Properties predicted by machine learning for known or invented materials:

ML-r²SCAN+rVV10 run on monoclinic Y2NBr2Cl (space group #12), calculated at 300 K finished: upper cut-off frequency enclosing 50% of the integrated spectral thermal conductivity κ(ω) = 45.4 cm^-1
ML-r2SCAN run on monoclinic Fe2(SeO3)2(SeO4) (space group #14), calculated at 300 K finished: upper cut-off frequency enclosing 50% of the integrated spectral thermal conductivity κ(ω) = 41.6 cm^-1
ML-r²SCAN+rVV10 run on tetragonal MgHgSn2P4 (space group #82), calculated at 300 K finished: upper cut-off frequency enclosing 50% of the integrated spectral thermal conductivity κ(ω) = 30.1 cm^-1
ML-r²SCAN+U run on monoclinic Nd2O2(SO4) (space group #15), calculated at 300 K finished: upper cut-off frequency enclosing 50% of the integrated spectral thermal conductivity κ(ω) = 70.3 cm^-1
ML-r2SCAN run on monoclinic NaCaAlTeO6 (space group #4), calculated at 300 K finished: upper cut-off frequency enclosing 50% of the integrated spectral thermal conductivity κ(ω) = 78.0 cm^-1
ML-r2SCAN run on tetragonal ThHf6ZrO16 (space group #111), calculated at 300 K finished: upper cut-off frequency enclosing 50% of the integrated spectral thermal conductivity κ(ω) = 121 cm^-1
ML-r²SCAN+rVV10 run on monoclinic InSi4P (space group #5), calculated at 300 K finished: upper cut-off frequency enclosing 50% of the integrated spectral thermal conductivity κ(ω) = 57.3 cm^-1
ML-r²SCAN+rVV10 run on monoclinic K2PbZrS4 (space group #15), calculated at 300 K finished: upper cut-off frequency enclosing 50% of the integrated spectral thermal conductivity κ(ω) = 35.5 cm^-1
ML-r2SCAN run on tetragonal CaSmCuO3Cl (space group #129), calculated at 300 K finished: upper cut-off frequency enclosing 50% of the integrated spectral thermal conductivity κ(ω) = 99 cm^-1
ML-r2SCAN run on K2Ba3Sr3CrSiO12 (space group R-3c), at 300 K finished: upper cut-off frequency enclosing 50% of the integrated spectral thermal conductivity κ(ω) = 47.4 cm^-1
ML-r2SCAN run on cubic Sr6SnO8 (space group #225), calculated at 300 K finished: upper cut-off frequency enclosing 50% of the integrated spectral thermal conductivity κ(ω) = 51.0 cm^-1
ML-r²SCAN+rVV10 run on rhombohedral TlYSe2 (space group #166), calculated at 300 K finished: upper cut-off frequency enclosing 50% of the integrated spectral thermal conductivity κ(ω) = 46.3 cm^-1
ML-r2SCAN run on rhombohedral RaSrNF (space group #160), calculated at 300 K finished: upper cut-off frequency enclosing 50% of the integrated spectral thermal conductivity κ(ω) = 49.6 cm^-1
ML-r2SCAN run on monoclinic Ca2Bi2O5 (space group #14), calculated at 300 K finished: upper cut-off frequency enclosing 50% of the integrated spectral thermal conductivity κ(ω) = 39.6 cm^-1
ML-r2SCAN run on Ca3PF3 (space group Pm-3m), at 300 K finished: upper cut-off frequency enclosing 50% of the integrated spectral thermal conductivity κ(ω) = 99 cm^-1
ML-r²SCAN+rVV10 run on cubic Ce3Cu3Sb4 (space group #220), calculated at 300 K finished: upper cut-off frequency enclosing 50% of the integrated spectral thermal conductivity κ(ω) = 45.2 cm^-1
ML-r²SCAN+U run on Ca2MnGaCl5 (space group Ima2), at 300 K finished: upper cut-off frequency enclosing 50% of the integrated spectral thermal conductivity κ(ω) = 37.8 cm^-1
ML-r²SCAN+rVV10 run on tetragonal silver bismuth sulphide (AgBiS2) (space group #115), calculated at 300 K finished: upper cut-off frequency enclosing 50% of the integrated spectral thermal conductivity κ(ω) = 36.4 cm^-1
ML-r²SCAN+U run on monoclinic BaMnSi2O6 (space group #15), calculated at 300 K finished: upper cut-off frequency enclosing 50% of the integrated spectral thermal conductivity κ(ω) = 66.1 cm^-1
ML-r²SCAN+U run on Ba4GaRuO8 (space group Cmmm), at 300 K finished: upper cut-off frequency enclosing 50% of the integrated spectral thermal conductivity κ(ω) = 52.6 cm^-1
ML-r²SCAN+U run on BaSrZn2Cd2F12 (space group P312), at 300 K finished: upper cut-off frequency enclosing 50% of the integrated spectral thermal conductivity κ(ω) = 36.6 cm^-1
ML-r2SCAN run on hexagonal CuMnZrO4 (space group #187), calculated at 300 K finished: upper cut-off frequency enclosing 50% of the integrated spectral thermal conductivity κ(ω) = 57.6 cm^-1
ML-r²SCAN+rVV10 run on tetragonal BeSiAs2 (space group #115), calculated at 300 K finished: upper cut-off frequency enclosing 50% of the integrated spectral thermal conductivity κ(ω) = 95 cm^-1
ML-r²SCAN+U run on CoGeO2 (space group P1), at 300 K finished: upper cut-off frequency enclosing 50% of the integrated spectral thermal conductivity κ(ω) = 48.6 cm^-1